Estimates from a network trained on simulations:

With ML-r2SCAN+rVV10, we obtain for Sc2SbTe3 (space group P3m1) a Drude plasma energy ħΩ_p of 2.16 eV.

Calculations on Na solute in Ru at 400 K with ML-r2SCAN yield a free energy of solute segregation to grain boundaries of -0.99 eV.

Calculations on Hf₂V₃Rh (space group No. 166) with ML-r2SCAN yield a Drude plasma energy ħΩ_p of 3.21 eV.

Calculations on the KTa₀.₅Nb₀.₅O₃/NaNbO₃ heterojunction grown on SrTiO₃(001) with an ML model of a dielectric-dependent hybrid with spin–orbit coupling (remark: this method failed a lab check) yield a CBO (NaNbO₃ relative to KTa₀.₅Nb₀.₅O₃) of 0.09 eV.

With ML-r2SCAN and r2SCAN+rVV10, we obtain for KSmTe₂ (space group No. 166) an ε(0) of 12.3.

With ML-r2SCAN+rVV10, we obtain for Ra₃Sr₂Sn₄O₁₃ (space group No. 123) a G-modulus of 90 GPa.

With ML-r2SCAN+rVV10, we obtain for amorphous Ta₂₈.₃Y₅.₈O₃₈.₉N₂₇ (remark: a learned potential made the glass) a ρ of 8.33 g/cm3.

Calculations on CaCdZrTiO₆ (space group No. 77) with ML-r2SCAN yield an ε(0) of 63.1.